Estimates for ideal, clean interfaces

C2/m Pt3Si(11-1) on P-3m1 BaMg2Bi2(0001)
functional: estimated r2SCAN+rVV10
remark: this method failed a lab check: work of separation
work of separation: 1.97 J/m²

delafossite PtCoO₂(0001) grown on cubic BaMoO₃(111)
functional: estimated r2SCAN+rVV10
work of separation: 5 J/m²

hexagonal ZrNi₃(0001) grown on orthorhombic LaGaO₃(110)
functional: estimated r2SCAN+rVV10
remark: this method failed a lab check: work of separation
work of separation: 2.31 J/m²

ZrSiO₄(100)–K(110) interface
functional: estimated r2SCAN+rVV10
remark: this method failed a lab check: a work of adhesion's change between two substrates
work of separation: 0.68 J/m²